# ML estimates for possibly hypothetical materials (not calculations)

[ML-DFT-r2SCAN] CuCNH2S2 (space group P212121): birefringence Δn = 0.363
[ML-DFT-HSE06] Ga5Mn3Ti2O15 (space group P-31c, No. 163): birefringence Δn = 0.071
[ML-DFT-r2SCAN] GdRhO3 (space group Pnma): birefringence Δn = 0.124
[ML-DFT-HSE06] Tl3P5O14 (space group P31m, No. 157): birefringence Δn = 0.032
[ML-DFT-HSE06] Nd3O7As (space group R3m, No. 160): birefringence Δn = 0.020
[ML-r2SCAN, of the electrons alone, at long wavelengths] CsHg2I5 (space group P21/m): birefringence Δn = 0.295
[ML-DFT-HSE06] CdZnS2 (space group I-42d, No. 122): birefringence Δn = 0.008
[ML-r2SCAN and HSE06] ScCdCuS3 (space group R3m, No. 160): birefringence Δn = 0.120
[ML-r2SCAN+U and HSE06] FeTeO3 (space group Pnma): birefringence Δn = 0.143
[ML-DFT-HSE06] In6Ca13SiP16 (space group P2_1/m, No. 11): birefringence Δn = 0.072
[ML-r2SCAN, of the electrons alone, at long wavelengths] AlNaS2 (space group Fd-3m, No. 227): birefringence Δn = 0.000
[ML-HSE06, on the structure from r2SCAN, of the electrons alone, at long wavelengths] AlLa3O6 (space group Cmc2_1, No. 36): birefringence Δn = 0.024
[ML-DFT-HSE06] rhombohedral yttrium oxychloride: birefringence Δn = 0.091
[ML-DFT-HSE06] ScGaB2O6 (space group R-3, No. 148): birefringence Δn = 0.086
[ML-DFT-HSE06] Al5Sb3Se3 (space group Pmm2): birefringence Δn = 0.047
[ML-DFT-HSE06] MgZn6HgTe8 (space group C2/c): birefringence Δn = 0.017